ML estimates for materials that may not exist

Task: estimate the ML-r2SCAN meta-GGA result for TiGe2 deposited on α-Ga2O3(0001).
Answer: areal energy density of the interface -1.83 J/m^2